{"compound": "C12H16O3", "space_group": "P-1", "system": "(010) surface", "method": "ML-r2SCAN+rVV10", "ionization potential [eV]": 5.22}
{"compound": "K₃LuO₆Sb₂", "space_group": "P-3m1, No. 164", "method": "ML-r2SCAN", "hole mass [m_e]": 1.20}
{"compound": "amorphous Al₂₀W₁₀Si₇₀ (at.%)", "method": "ML-r2SCAN", "remark": "a learned potential made the glass", "formation energy [eV/atom]": 0.19}
{"compound": "O₃Sr₂Zn", "space_group": "Immm, No. 71", "method": "ML-PBEsol", "formation energy [eV per atom]": -2.28}
{"compound": "C₁₅H₁₃Cl₃LuN₃O", "space_group": "P-1, No. 2", "system": "N monovacancy", "method": "ML-HSE06", "remark": "further charges may be stable", "transition level above valence band (+1/0) [eV]": 1.53}
{"compound": "GaLiO₁₂P₄", "space_group": "Pbcn, No. 60", "method": "ML-r2SCAN0", "static dielectric constant": 5.20}
{"compound": "Ca₂MoO₆Y", "space_group": "P2₁/c, No. 14", "method": "ML-PBEsol", "bulk modulus [GPa]": 148}
{"compound": "In₀.₆₈₇₅Al₀.₀₆₂₅Ga₀.₂₅As/In₀.₈₁₂₅Ga₀.₁₈₇₅As₀.₈₁₂₅P₀.₁₈₇₅ heterojunction, pseudomorphic on ZnTe(001)", "method": "ML-HSE06 + spin-orbit coupling", "remark": "this method failed a lab check", "hole barrier from the first layer into the second [eV]": 0.04}
{"compound": "RbScTe₂", "space_group": "P6₃/mmc, No. 194", "system": "(Te_Sc + Sc_Te) defect complex, charge: 0", "method": "ML-r2SCAN+rVV10", "energy to exchange two nearby atoms [eV]": 6.12}
{"compound": "(0001)-oriented SbZr₂ surface", "space_group": "P6₃/mmc, No. 194", "method": "ML-r2SCAN", "surface energy [J/m²]": 1.47}
{"compound": "amorphous (Ta₂O₅)₀.₃₄₁(GeO₂)₀.₄₅(In₂O₃)₀.₂₀₉", "method": "ML-r2SCAN", "remark": "a learned potential made the glass", "static dielectric constant": 13.8}
{"compound": "Al₄Cu₅Pd₁₆Pt₁₁", "space_group": "P4/mmm, No. 123", "method": "ML-r2SCAN", "shear modulus [GPa]": 62}
{"compound": "Al₃Ba₃Cu₂FeGa₆", "space_group": "R3m, No. 160", "method": "ML-r2SCAN", "plasma frequency [eV]": 2.61}
{"compound": "film of cubic Au(110) on cubic La₂Sn₂O₇(100)", "method": "ML-r2SCAN+rVV10 with HSE06 band edges", "remark": "this method failed a lab check", "electron barrier [eV]": 2.16}
{"compound": "CsLaTe4", "space_group": "P4/nbm", "method": "ML-r2SCAN+rVV10", "hole mass [m_e]": 0.44}
{"compound": "amorphous Si79Al21 oxynitride with 7% N", "method": "ML-HSE06", "remark": "a learned potential made the glass", "estimated gap with tail states [eV]": 5.40}
{"compound": "film of cubic Ir(110) on orthorhombic MgSiN₂(100)", "method": "ML-r2SCAN+rVV10 with HSE06 band edges", "remark": "this method failed a lab check", "electron barrier [eV]": 3.33}
{"compound": "orthorhombic Mo₂C(111)/cubic SrMg(100) interface", "method": "ML-r2SCAN+rVV10", "remark": "this method failed a lab check", "work of separation [J/m²]": 2.77}
{"compound": "Cd(0001) on LaGaO3(010) (orthorhombic perovskite structure)", "method": "ML-r2SCAN+rVV10", "remark": "this method failed a lab check", "work of separation [J/m²]": 1.59}
{"compound": "(21-1)-oriented GeTe₈Zr₃ surface", "space_group": "P-1, No. 2", "method": "ML-r2SCAN", "surface energy [J/m²]": 0.16}
{"compound": "Hf(0001) on TiO2-ended SrTiO3(001) (cubic perovskite structure)", "method": "ML-r2SCAN+rVV10", "remark": "this method failed a lab check", "work of separation [J/m²]": 2.95}
{"compound": "Ba₂₄CaCd₇O₃₂", "space_group": "R3m, No. 160", "method": "ML-r2SCAN0", "formation energy [eV per atom]": -2.43}
{"compound": "Ge/Ge₀.₁₅₆₂₅Si₀.₈₄₃₇₅ heterojunction, pseudomorphic on Al₀.₁₂₅Ga₀.₈₇₅As(001)", "method": "ML-HSE06 + spin-orbit coupling", "remark": "this method failed a lab check", "electron barrier from the first layer into the second [eV]": -0.59}
{"compound": "Ba₆Cu₃Si₁₀Sn₃Zr₂", "space_group": "F-43m, No. 216", "method": "ML-PBEsol", "estimated band gap [eV]": 0.00}